# Approximate values from a learned model for known or invented materials

crystal, space group, method, result
tetragonal Ac3Ir2O10, I4/mmm, ML-r2SCAN, spin polarization of the current -35 %
Zr2HgIn8, P4/mmm, ML-r2SCAN, speed of sound (transverse waves) 1.58 km s⁻¹